Properties predicted by machine learning (not calculations):

Q: What does ML-r2SCAN give for H3V2O9(O2) (C2/m)?
A: The density-of-states mass m_d* for holes is 10.1 m_0.

Task: estimate the ML-r2SCAN result for Y2ScInS6 (R3).
Answer: E_g (r2SCAN, no SOC) 2.21 eV

Task: estimate the ML-r2SCAN result for tetragonal LuAl3O6 (P4/nmm, No. 129).
Answer: calculated density 5.78 g/cm3

Task: estimate the ML-r2SCAN result for hexagonal AuAlS2 (P6_3/mmc, No. 194).
Answer: estimated dE_g^dir/d ln V 1.62 eV